Estimates for ideal, clean interfaces

At the ML-r2SCAN+rVV10 level, a film of fcc Pb(100) on orthorhombic SrGd2O4(001) (remark: this method failed a lab check: work of separation) shows a work of separation W_sep of 0.58 J/m2.
At the ML-r2SCAN+rVV10 level, a film of cubic Ta3Al2C(100) on tetragonal TaO2(110) shows a work of separation W_sep of 2.8 J/m2.
At the ML-r2SCAN+rVV10 level, Pnma PbBr2(001) on P4/nmm SrHCl(001) shows a work of separation W_sep of 0.29 J/m2.
At the ML-r2SCAN+rVV10 level, a film of cubic HfO2(110) on PbFCl-type CaHBr(001) shows a work of separation W_sep of 0.3 J/m2.